{"formula": "YSc₁₁ (213̄2)", "sg": "No. 191", "xc": "ML-r2SCAN+rVV10", "γ_surf [J m⁻²]": 1.43}
{"formula": "Tl₂Cu₄O₃ (011̄5)", "sg": "No. 166", "xc": "ML-r2SCAN+U", "γ_surf [J m⁻²]": 0.38}
{"formula": "CrCo₂Pt (111)", "sg": "No. 123", "xc": "ML-r2SCAN", "γ_surf [J m⁻²]": 2.01}
{"formula": "TiMnZnRh (110)", "sg": "No. 8", "xc": "ML-r2SCAN", "γ_surf [J m⁻²]": 1.89}